Y2HfTe4Se (Pnma, no. 62) | ML-r2SCAN+rVV10 | predicted bandgap energy: 0.65 eV
MgIrZn2 (C2/c, no. 15) | ML-PBEsol | predicted bandgap energy: 0.00 eV